crystal & symmetry & functional & DOS-weighted average phonon frequency ω$_{av}$ [cm-1] \\
\hline
La3AgSnS7 & P63 & ML-r2SCAN+rVV10 & 179 \\
Na$_2$SnAs$_2$S$_6$ & P$\bar{3}$, no. 147 & ML-r2SCAN+rVV10 & 192 \\
Ca$_2$LaWO$_6$ & C2/m, no. 12 & ML-r2SCAN+U & 307 \\
Ca$_2$Hf$_2$ON$_3$ & R$\bar{3}$m, no. 166 & ML-r²SCAN & 323 \\
CoAsO$_4$ & C2/c, no. 15 & ML-r²SCAN & 415 \\
Nd3PbN & Pm-3m & ML-r²SCAN & 143 \\
Sc4N2S3 & C2/m & ML-r²SCAN & 301 \\
Mn2SnGe & P213 & ML-r²SCAN & 144 \\